Surrogate-model predictions

## film of TiSi2 (001) (Cmcm) on fcc Rh (100)
ML-predicted r2SCAN+rVV10 results
interfacial work of separation: 5.1 J/m^2

## film of rhombohedral RbTmO2 (0001) on tetragonal BaZrN2 (001)
ML-predicted r2SCAN+rVV10 results
interfacial work of separation: 0.36 J/m^2